Read every value below as a machine-learned estimate of what the stated method would give, not as a calculation or measurement. Some random noise has been added.

Applied to the Pd(001)/TiN(001) (rock salt structure) stack with 4.2e14 atoms/cm² of boron between the layers (remark: this method has passed no lab check, and failed one on pairs that react), ML-r2SCAN+rVV10 gives the film-substrate work of separation (including relaxation, with the impurity remaining on the surface where it is more stable) as 2.3 J m-2.
Estimated separation energy per unit area (after relaxation, impurity kept on the side that minimizes the energy) for the Co(0001)/La2SiO5(100) (X1 oxyorthosilicate structure) boundary decorated with 0.25 ML of carbon (remark: not checked against measurements) (ML-r²SCAN): 0.9 J m-2.
Within ML-r2SCAN+rVV10, the work of separation (relaxed, with the impurity staying on whichever surface gives the lower energy) for the Ti(0001)/ScN(001) (rock salt structure) stack with a sheet density of 8.9e14 magnesium atoms per cm² between the layers (remark: this method failed its lab check) comes to 1.62 J m-2.
If ML-r2SCAN+rVV10 is used for a layer of Ga(010) on a substrate of MgF2(110) (rutile structure) with aluminum impurities at 9.3e14 cm⁻² sandwiched between them (remark: this method failed a lab check: a work of adhesion's change between two substrates), the resulting impurity-modified work of separation is 0.6 J m-2.
Question: For Mo(110) deposited over oxygen at an areal density of 14.1 nm^-2 on Pd2Si(10-11) (Fe2P structure) (remark: not checked against measurements), what is the relaxed work of separation (impurity left on the energetically preferred surface) in ML-r²SCAN? Answer: 0.36 J m-2.
For reference, the ML-r2SCAN+rVV10 work of separation after relaxation for a film of CoAl(110) on MoB2(01-12) (rhombohedral MoB2 structure) with sulfur at an areal density of 13.9 nm^-2 at the interface (remark: this method has passed no lab check, and failed one on pairs that react) is 2.59 J m-2.
The ML-r2SCAN+rVV10 functional places the work of separation (relaxed separated slabs minus the joined interface, per unit area, with the impurity on its preferred side) for Pb(111) bonded to La2SiO5(100) (X1 oxyorthosilicate structure) with 2.9e14 manganese atoms per square centimetre in between (remark: this method failed a lab check: a work of adhesion's change between two substrates) at 0.7 J m-2.
Based on ML-r2SCAN+rVV10, the work of separation for the Cr(110)/NaF(001) (rock salt structure) junction incorporating chlorine impurities at 8.0e14 cm⁻² (remark: this method failed a lab check: a work of adhesion's change between two substrates) is estimated at 0.28 J m-2.
The ML-r²SCAN data give the relaxed work of separation for the Ag(001)/GeO2(100) (rutile structure) interface with hydrogen at a dose of 9.2e14 cm^-2 (remark: not checked against measurements) as 0.1 J m-2.
Entry for the Ag(111)/YF3(001) (β-YF3 structure) junction incorporating chlorine impurities at 8.0e14 cm⁻² (remark: not checked against measurements): ML-r²SCAN relaxed interfacial work of separation = 0.18 J m-2.
ML-r²SCAN relaxed work of separation (cost per unit area of detaching the film, with the impurity on the more favourable face) for W(110) on IrO2(100) (rutile structure) with hydrogen at an areal density of 11.8 nm^-2 between them (remark: not checked against measurements): 2.5 J m-2.
At the ML-r2SCAN+rVV10 level, the film-substrate work of separation (including relaxation, with the impurity remaining on the surface where it is more stable) for a layer of Ta(110) on a substrate of HfO2(101) (tetragonal zirconia structure) with 4.5e14 atoms/cm² of titanium sandwiched between them (remark: this method failed a lab check: a work of adhesion's change between two substrates) is about 1.8 J m-2.
